Machine-learning estimates, not calculations

1. 4H-SiC, S on C moving with a neighbouring V_C in charge state 0: ML-estimated r2SCAN kinetic barrier to long-range diffusion 3.91 eV
2. monoclinic HfO2, Ca_Hf-N_i complex: ML-HSE06 equilibrium binding energy at mid-gap 0.59 eV
3. monoclinic ZrO2, As-on-O substitution and Cu at a site normally held by Zr side by side: ML-estimated HSE06 fixed-charge binding energy for As_O(+5) + Cu_Zr(-1) → As_O–Cu_Zr(+4) 4.38 eV
4. corundum (Al2O3), Sc_Al-Y_Al complex: ML-estimated HSE06 binding energy of the neutral pair 0.11 eV